Predictions of a model fitted to DFT for materials that may not exist:

Calculations on I4/mmm NbGa3(112) on Fm-3m K2SiF6(111) with ML-r2SCAN+rVV10 with HSE06 band edges (remark: this method failed a lab check) yield a φBn of 4.2 eV.

With ML-r2SCAN+rVV10 with HSE06 band edges, we obtain for Tl(0001)/GaTe(20-1) (remark: this method failed a lab check) a φBn of 0.5 eV.

With ML-r2SCAN+rVV10 with HSE06 band edges, we obtain for LaH2(110)/SnSb2Te4(0001) (remark: this method failed a lab check) a φBn of -0.3 eV.

Calculations on Fm-3m Ir(100) on Pnma SnSe(100) with ML-r2SCAN+rVV10 with HSE06 band edges (remark: this method failed a lab check) yield a φBn of 0.2 eV.

Calculations on P21/c MoO2(100) on Immm K2PdO2(001) with ML-r2SCAN+rVV10 with HSE06 band edges (remark: this method failed a lab check) yield a φBn of 2.1 eV.

With ML-r2SCAN+rVV10 with HSE06 band edges, we obtain for R-3m Bi(0001) on P-3m1 Ho2O2Se(0001) (remark: this method failed a lab check; 4f levels left out) a φBn of 2.0 eV.

Calculations on Fd-3m LaNi2(100) on Cmce KO(110), fit 3 with ML-r2SCAN+rVV10 with HSE06 band edges (remark: this method failed a lab check) yield a φBn of 1.2 eV.

Calculations on Im-3m W(110) on R-3m KNdS2(10-14) with ML-r2SCAN+rVV10 with HSE06 band edges (remark: this method failed a lab check; 4f levels left out) yield a φBn of 0.4 eV.

Calculations on TaNi2(001)/LaOF(101) with ML-r2SCAN+rVV10 with HSE06 band edges (remark: this method failed a lab check) yield a φBn of 3.0 eV.

Calculations on Y2BiO2(101)/AlAs(110) with ML-r2SCAN+rVV10 with HSE06 band edges (remark: this method failed a lab check) yield a φBn of 0.9 eV.

With ML-r2SCAN+rVV10 with HSE06 band edges, we obtain for Ni2Si(100)/rhombohedral MoS2(0001) (remark: this method failed a lab check) a φBn of 0.5 eV.

With ML-r2SCAN+rVV10 with HSE06 band edges, we obtain for P21/m Ir4Si5(001) on P-3m1 MgBr2(0001), fit 2 (remark: this method failed a lab check) a φBn of 1.7 eV.

Calculations on Cu(100)/AgTcO4(001) with ML-r2SCAN+rVV10 with HSE06 band edges (remark: this method failed a lab check) yield a φBn of 0.2 eV.

Calculations on Ti2GaN(0001)/InGaSb2(100) [zincblende (110)] with ML-r2SCAN+rVV10 with HSE06 band edges (remark: this method failed a lab check) yield a φBn of -0.2 eV.

With ML-r2SCAN+rVV10 with HSE06 band edges, we obtain for I4/mmm MoSi2(001) on P63mc BeO(11-20) (remark: this method failed a lab check) a φBn of 4.7 eV.

With ML-r2SCAN+rVV10 with HSE06 band edges, we obtain for BaPd(010)/Ag2MoO4(110) (remark: this method failed a lab check) a φBn of 1.1 eV.

With ML-r2SCAN+rVV10 with HSE06 band edges, we obtain for Pm-3m AuZn(100) on I-42m Cu2CdSiTe4(001) (remark: this method failed a lab check) a φBn of 0.4 eV.

With ML-r2SCAN+rVV10 with HSE06 band edges, we obtain for P63/mmc Ti(10-10) on P42/mnm ZnF2(101) (remark: this method failed a lab check) a φBn of 1.1 eV.

With ML-r2SCAN+rVV10 with HSE06 band edges, we obtain for R-3m Pt3Te4(0001) on P63/mmc MoSe2(0001) (remark: this method failed a lab check) a φBn of 0.7 eV.

Calculations on Pd4S(100)/GaAs(110) with ML-r2SCAN+rVV10 with HSE06 band edges (remark: this method failed a lab check) yield a φBn of 0.8 eV.

Calculations on YB6(111)/SrIn2P2(0001) with ML-r2SCAN+rVV10 with HSE06 band edges (remark: this method failed a lab check) yield a φBn of 0.9 eV.

With ML-r2SCAN+rVV10 with HSE06 band edges, we obtain for P63/mmc Hf(10-10) on Pnma MoO3(100) (remark: this method failed a lab check) a φBn of 0.1 eV.

With ML-r2SCAN+rVV10 with HSE06 band edges, we obtain for Fm-3m Pt(100) on Pnma Sb2S3(101), fit 3 (remark: this method failed a lab check) a φBn of 1.2 eV.

Calculations on TiW(111) [bcc (111)]/MgSe(100) with ML-r2SCAN+rVV10 with HSE06 band edges (remark: this method failed a lab check) yield a φBn of 0.2 eV.

With ML-r2SCAN+rVV10 with HSE06 band edges, we obtain for Hf5Ge3(10-10)/KNdS2(0001) (remark: this method failed a lab check; 4f levels left out) a φBn of 1.7 eV.

With ML-r2SCAN+rVV10 with HSE06 band edges, we obtain for Pnma NiSi(011) on F-43m GaSb(111)A, fit 2 (remark: this method failed a lab check) a φBn of 0.5 eV.

With ML-r2SCAN+rVV10 with HSE06 band edges, we obtain for Ta2Se(001)/SrO(100) (remark: this method failed a lab check) a φBn of 3.3 eV.

Calculations on Ru7B3(10-10)/BaMg2Sb2(0001) with ML-r2SCAN+rVV10 with HSE06 band edges (remark: this method failed a lab check) yield a φBn of 0.4 eV.

Calculations on ZrN(100)/SrO(100) with ML-r2SCAN+rVV10 with HSE06 band edges (remark: this method failed a lab check) yield a φBn of 0.5 eV.

With ML-r2SCAN+rVV10 with HSE06 band edges, we obtain for HfTe5(010)/GeSe(001), fit 3 (remark: this method failed a lab check) a φBn of 1.0 eV.

Calculations on WC(11-20)/MnSe(100) with ML-r2SCAN+rVV10 with HSE06 band edges (remark: this method failed a lab check) yield a φBn of 1.4 eV.

With ML-r2SCAN+rVV10 with HSE06 band edges, we obtain for Ag3Sn(001)/MgGeO3(110) (remark: this method failed a lab check) a φBn of 0.5 eV.